A fitted model's guesses (not simulated directly)

Formula, Symmetry, Theory, Vibrational Helmholtz energy A_vib at 1000 K [meV atom⁻¹]
Na2ZnBi2S5, C2/m, ML-r2SCAN, -429
K2NaPSe4, Cmc21, ML-r2SCAN, -462
Ca3Ga4, Pbam, ML-r2SCAN, -432
C15H18O3, C2, ML-r2SCAN, 44
NiCu2Ti3(PS4)6, R3, ML-r2SCAN+U, -311
CuF2NH2Br, P-1, ML-r2SCAN+rVV10, -146
OsS2, Pnnm, ML-r2SCAN, -242
Cs4BeSb2, R-3m, ML-r2SCAN, -599
ZnFe2(AsO4)2, P21/c, ML-r2SCAN+U, -218
W2SeF8, P1, ML-r2SCAN+U+rVV10, -314
VNiO4, P-1, ML-r2SCAN+U+rVV10, -175
KGeRhS4, P21, ML-r2SCAN, -340
Hf3O3N2, Cmcm, ML-r2SCAN, -218
Sr7Ge(BO3)6, R-3, ML-r2SCAN, -182
KNaYInTe4, P212121, ML-r2SCAN+rVV10, -523
Cs2Te, Fm-3m, ML-r2SCAN+rVV10, -648
CaCoO3, C2/c, ML-r2SCAN+U, -194
BaMnCu2S2O10, P-1, ML-r2SCAN+U, -203
CsBaF3, Pm-3m, ML-r2SCAN, -490
Y4As2PTe, P2/m, ML-r2SCAN+rVV10, -402
Cs2BaOsO6, Fm-3m, ML-r2SCAN, -331
Mg3LaP3, P213, ML-r2SCAN, -331
PbMg(SeO4)2, R-3, ML-r2SCAN+U, -241
BaP2, C2/c, ML-r2SCAN+rVV10, -394